Estimates, from a fitted model

Columns: ML-estimated bulk modulus [GPa]; ML-estimated enthalpy of formation from the elements [eV atom⁻¹]; ML-estimated elastic modulus [GPa]
Ag0.7Ge0.3 = 93 0.06 73
SrZnO3 = 107 -2.0 117
PrCrSb3 = 81 -0.62 83
Ba0.01Ca0.99Te = 41.4 -1.9 62
K2RhO3 = 42.8 -1.4 47.7
CsAs3 = 12.2 -0.32 16.8
ZnFe3Bi [Pm-3m, No. 221] = 96 0.04 119
CaCoO2 = 109 -2.3 141
Eu2TlSnTe4 = 28.5 -1.1 38.4
CoO6Y3 = 157 -3.3 180
Be3Al1.99Cr0.01Si6O18 = 179 -3.2 206
Sm2Cr4Cd2Sn2O15 = 192 -2.4 202
NaNiBi = 38.6 -0.19 42.3
Zn0.2Mg0.8H2SO5 = 51 -1.8 78
EuPd2.97Co0.03Sb0.32 = 115 -0.71 104
Zr0.95La0.05 = 85 -0.06 84
C14H10Br4GaO2S7 = 10.9 -0.16 13.6
Ca3SiN = 65 -0.8 98
ZrP6 = 69 -0.47 107
K4Zr2CO8 = 60 -2.7 74
GdC4 [P4/mbm, No. 127] = 125 -0.16 170
Mn0.16Ru0.84SO3 [R-3] = 65 -1.3 83
FeCoIrPd = 208 -0.08 217
CoSb4 = 86 -0.09 125